Estimates, from a fitted model

# ML-estimated highest phonon frequency ω_max [cm⁻¹]; ML-estimated enthalpy of formation from the elements [eV/atom]
Bi3 In3 O10 Tl2 = 636 -1.4
Cs2LiMn(CO)6 = 1917 -1.2
B4 Nb1 Sc1 = 837 -1.0
As1 Se4 Tl3 = 267 -0.26
Hf2HgS5 = 386 -1.4
GaSb0.57P0.43 = 356 -0.34
Au1 N2 Te1 = 1063 0.60
O6 Pr2 W1 = 847 -3.2
Ca2 O6 Pr1 Ta1 = 763 -3.5
TiFeBi0.71Gd0.29PbO6 = 723 -2.1
Pt3 S4 = 372 -0.37
Cu3 O4 = 627 -0.58
Cs0.1Rb0.9AlN4H8 = 3389 -0.50
Sr0.95Sb2.05O4 = 714 -2.0
Ba2 O12 Si3 Sr1 W1 = 1091 -3.1
tetragonal TiFeBi0.94Nd0.06PbO6 [P4mm, No. 99] = 706 -2.0
Sm1.88Er0.12Ti2O7 = 774 -3.6
ZnSe0.49S0.51 = 304 -1.0
Nd2 O10 Rb2 Ti3 = 836 -3.3
WH4CN2O4 = 3259 -1.0
La2Mn3K2O10 = 721 -2.6
Mn1 O3 Se1 Sm2 = 530 -3.0
tetragonal Fe1 Na1 P1 [P4/nmm, No. 129] = 378 -0.54
Cs1 Mo1 Na1 O4 = 909 -2.2
B0.04C0.96BrN = 2340 0.45
Al1 Cl6 Cs2 Li1 = 399 -2.2
rhombohedral Ni2 Sb1 Sc1 Se6 [R3, No. 146] = 276 -0.69
Cr1 O12 Sr4 Ti3 = 749 -3.3
NaLaSb2 = 177 -0.9
Cs2Hf3OI12 = 335 -1.4
Al1 Se3 Si1 = 569 -0.78
La1 P2 Pt2 = 383 -1.1